Estimated by a model fitted to DFT

{"formula": "Pb2ZrTiO6(100) [perovskite (110)] deposited on XeF4(10-2)", "xc": "ML-r2SCAN+rVV10", "work of separation per unit area [J/m2]": 2.18}
{"formula": "Pb(111) on top of fluorite-type CeO2(110)", "xc": "ML-r2SCAN+rVV10", "remark": "this method failed a lab check: a work of adhesion's change between two substrates", "interface separation energy [J/m2]": 0.92}
{"formula": "PtTe(0001) deposited on fcc Co(110)", "xc": "ML-r2SCAN+rVV10", "work of separation per unit area [J/m2]": 2.12}
{"formula": "tetragonal MoO2(100) deposited on K(111)", "xc": "ML-r2SCAN+rVV10", "work of separation per unit area [J/m2]": 1.49}
{"formula": "R3m BaTiO3(11-20) on Pm-3m PbTiO3(100)", "xc": "ML-r2SCAN+rVV10", "work of separation per unit area [J/m2]": 1.63}
{"formula": "ScPt(110) deposited on tetragonal BaTiO3(110)", "xc": "ML-r2SCAN+rVV10", "remark": "this method failed a lab check: work of separation", "work of separation per unit area [J/m2]": 1.93}
{"formula": "NaCl(100) deposited on CuInSe2(101)", "xc": "ML-r2SCAN+rVV10", "work of separation per unit area [J/m2]": 0.19}
{"formula": "P21/c Pb2O3(100) on F-43m CdTe(110)", "xc": "ML-r2SCAN+rVV10", "work of separation per unit area [J/m2]": 0.49}
{"formula": "Er(0001) deposited on CaAg(111)", "xc": "ML-r2SCAN+rVV10", "work of separation per unit area [J/m2]": 1.79}
{"formula": "Li(110) on top of Ga-terminated 211 MAX-type Ti2GaC(0001)", "xc": "ML-r2SCAN+rVV10", "remark": "this method has passed no lab check, and failed one on pairs that react", "interface separation energy [J/m2]": 2.04}
{"formula": "Th(100) deposited on TaSi2(10-10)", "xc": "ML-r2SCAN+rVV10", "work of separation per unit area [J/m2]": 3.18}
{"formula": "cubic HfO2(111) deposited on InN(0001)B", "xc": "ML-r2SCAN+rVV10", "work of separation per unit area [J/m2]": 2.42}
{"formula": "CaWO4(112) deposited on Ta2O5(110)", "xc": "ML-r2SCAN+rVV10", "work of separation per unit area [J/m2]": 0.75}
{"formula": "Sb(0001) on top of delafossite-type PtCoO2(11−20)", "xc": "ML-r2SCAN+rVV10", "remark": "this method has passed no lab check, and failed one on pairs that react", "interface separation energy [J/m2]": 1.42}
{"formula": "Ir(001) on top of ζ-Fe2N-type Mo2C(101)", "xc": "ML-r2SCAN+rVV10", "remark": "this method has passed no lab check, and failed one on pairs that react", "interface separation energy [J/m2]": 5.05}
{"formula": "RbCaF3(100) deposited on MgF2(101)", "xc": "ML-r2SCAN+rVV10", "work of separation per unit area [J/m2]": 0.99}
{"formula": "CrB4(100) deposited on SrTiO3(100)", "xc": "ML-r2SCAN+rVV10", "remark": "this method failed a lab check: work of separation", "work of separation per unit area [J/m2]": 3.26}
{"formula": "ScSb(100) deposited on CaIn2P2(0001)", "xc": "ML-r2SCAN+rVV10", "remark": "this method failed a lab check: work of separation", "work of separation per unit area [J/m2]": 1.24}
{"formula": "Fm-3m YN(100) on Fm-3m PbSe(100)", "xc": "ML-r2SCAN+rVV10", "work of separation per unit area [J/m2]": 0.65}
{"formula": "NbSb2(001) deposited on YGa2(0001)", "xc": "ML-r2SCAN+rVV10", "work of separation per unit area [J/m2]": 2.4}
{"formula": "PbSe(110) deposited on Ga4GeO8(001)", "xc": "ML-r2SCAN+rVV10", "work of separation per unit area [J/m2]": 0.97}
{"formula": "Fm-3m Ca(100) on P-62m TaN(11-20)", "xc": "ML-r2SCAN+rVV10", "work of separation per unit area [J/m2]": 2.5}
{"formula": "NbAs(101) deposited on ThO2(111)", "xc": "ML-r2SCAN+rVV10", "remark": "this method failed a lab check: work of separation", "work of separation per unit area [J/m2]": 1}
{"formula": "SrPd5(0001) deposited on CuAl2(110)", "xc": "ML-r2SCAN+rVV10", "work of separation per unit area [J/m2]": 4.18}
{"formula": "Pnnm NiSb2(010) on Fm-3m ZrB12(100)", "xc": "ML-r2SCAN+rVV10", "work of separation per unit area [J/m2]": 1.5}
{"formula": "Ag3Sn(001) deposited on Ba3P4(010)", "xc": "ML-r2SCAN+rVV10", "remark": "this method failed a lab check: work of separation", "work of separation per unit area [J/m2]": 0.87}
{"formula": "NiB(111) deposited on Sn(110)", "xc": "ML-r2SCAN+rVV10", "work of separation per unit area [J/m2]": 1.79}
{"formula": "Fddd RuGa2(001) on P-4m2 AlInAs2(100) [zincblende (110)]", "xc": "ML-r2SCAN+rVV10", "work of separation per unit area [J/m2]": 1.75}
{"formula": "Cs(111) deposited on Cr(100)", "xc": "ML-r2SCAN+rVV10", "work of separation per unit area [J/m2]": 0.53}
{"formula": "TaB2(10-11) deposited on PdCu3(111)", "xc": "ML-r2SCAN+rVV10", "work of separation per unit area [J/m2]": 3.09}
{"formula": "hexagonal NbN(10-11) deposited on Na(110)", "xc": "ML-r2SCAN+rVV10", "work of separation per unit area [J/m2]": 1.13}
{"formula": "Pnma ZrGe(110) on P6/mmm TaB2(0001)", "xc": "ML-r2SCAN+rVV10", "work of separation per unit area [J/m2]": 3.59}